Bear in mind that Ca2Cr0.8Fe0.2SbO6 (P2_1/c) has an ML-estimated bandgap of 2.30 electron volts.